ML estimates for materials that may not exist:

Formula  Method  Remark  Result
interface of Ba0.5Sr0.5Sn0.5Ti0.5O3 with SrGe0.5Sn0.5O3, coherently strained to (001)-oriented LaGa0.5Sc0.5O3  an ML model of a dielectric-dependent hybrid + spin-orbit coupling  this method failed a lab check  CBO (SrSn0.5Ge0.5O3 − Ba0.5Sr0.5Sn0.5Ti0.5O3) -1.74 eV
interface of LaSc0.25Ga0.75O3 with LaScO3, coherently strained to (001)-oriented K0.5Ag0.5Ta0.25Nb0.75O3  an ML model of a dielectric-dependent hybrid + spin-orbit coupling  this method failed a lab check  CBO (LaScO3 − LaGa0.75Sc0.25O3) -0.14 eV
β-Al0.5Ga1.5O3/β-Al1.25Ga0.75O3 on β-Al0.5In0.25Ga1.25O3(010)  an ML model of a dielectric-dependent hybrid + spin-orbit coupling  this method failed a lab check  CBO (β-Al1.25Ga0.75O3 − β-Al0.5Ga1.5O3) 0.80 eV
interface of NaSb0.25Ta0.75O3 with AgNbO3, coherently strained to (001)-oriented NdGaO3  an ML model of a dielectric-dependent hybrid + spin-orbit coupling  this method failed a lab check  CBO (AgNbO3 − NaTa0.75Sb0.25O3) -1.30 eV
β-Ga2O3/β-In0.5Ga1.5O3 on β-Al0.75Ga1.25O3(001)  an ML model of a dielectric-dependent hybrid + spin-orbit coupling  this method failed a lab check  CBO (β-In0.5Ga1.5O3 − β-Ga2O3) -0.42 eV
interface of Ag0.5K0.5NbO3 with PbTi0.5Zr0.5O3, coherently strained to (001)-oriented Sr0.5Pb0.5Hf0.75Sn0.25O3  an ML model of a dielectric-dependent hybrid + spin-orbit coupling  this method failed a lab check  CBO (PbZr0.5Ti0.5O3 − K0.5Ag0.5NbO3) 0.98 eV
interface of SrSnO3 with Ba0.5Pb0.5Hf0.75Ti0.25O3, coherently strained to (001)-oriented LaInO3  an ML model of a dielectric-dependent hybrid + spin-orbit coupling  this method failed a lab check  CBO (Ba0.5Pb0.5Hf0.75Ti0.25O3 − SrSnO3) 0.84 eV
interface of β-Ga1.75In0.25O3 with β-Ga0.5Al1.5O3, coherently strained to (001)-oriented β-Al0.5Ga1.5O3  an ML model of a dielectric-dependent hybrid + spin-orbit coupling  this method failed a lab check  CBO (β-Al1.5Ga0.5O3 − β-In0.25Ga1.75O3) 1.51 eV
interface of Ca0.5Sr0.5TiO3 with BiAlO3, coherently strained to (001)-oriented CaHfO3  an ML model of a dielectric-dependent hybrid + spin-orbit coupling  this method failed a lab check  CBO (BiAlO3 − Sr0.5Ca0.5TiO3) -0.35 eV
interface of KSbO3 with Ag0.5K0.5NbO3, coherently strained to (001)-oriented SrTiO3  an ML model of a dielectric-dependent hybrid + spin-orbit coupling  this method failed a lab check  CBO (K0.5Ag0.5NbO3 − KSbO3) 1.96 eV
CaSnO3/SrTiO3 on PbSnO3(001)  an ML model of a dielectric-dependent hybrid + spin-orbit coupling  this method failed a lab check  CBO (SrTiO3 − CaSnO3) -0.21 eV
interface of Ba0.5Pb0.5Hf0.75Ti0.25O3 with PbTiO3, coherently strained to (001)-oriented KNbO3  an ML model of a dielectric-dependent hybrid + spin-orbit coupling  this method failed a lab check  CBO (PbTiO3 − Ba0.5Pb0.5Hf0.75Ti0.25O3) -0.86 eV
interface of PbHfO3 with BaGe0.75Ti0.25O3, coherently strained to (001)-oriented LaScO3  an ML model of a dielectric-dependent hybrid + spin-orbit coupling  this method failed a lab check  CBO (BaTi0.25Ge0.75O3 − PbHfO3) -1.17 eV
interface of β-Al0.75In0.5Ga0.75O3 with β-Al1.25In0.25Ga0.5O3, coherently strained to (010)-oriented β-Al0.25Ga1.75O3  an ML model of a dielectric-dependent hybrid + spin-orbit coupling  this method failed a lab check  CBO (β-Al1.25In0.25Ga0.5O3 − β-Al0.75In0.5Ga0.75O3) 0.84 eV
interface of Ba0.5Sr0.5Hf0.25Sn0.75O3 with Ag0.5Na0.5TaO3, coherently strained to (001)-oriented Ba0.5Sr0.5Hf0.25Sn0.75O3  an ML model of a dielectric-dependent hybrid + spin-orbit coupling  this method failed a lab check  CBO (Na0.5Ag0.5TaO3 − Ba0.5Sr0.5Hf0.25Sn0.75O3) -0.60 eV
interface of La0.5Bi0.5Al0.25Sc0.75O3 with KTaO3, coherently strained to (001)-oriented PbSnO3  an ML model of a dielectric-dependent hybrid + spin-orbit coupling  this method failed a lab check  CBO (KTaO3 − La0.5Bi0.5Al0.25Sc0.75O3) -0.79 eV